Output of a DFT surrogate for known or invented materials (not first-principles results)

a-Al2O3 with a La3Ti overlayer, with 4.5 interfacial O atoms per nm² was studied in ML-r2SCAN (remark: a learned potential made the glass; this method failed a lab check), where its gate electrode EWF equals 3.17 eV.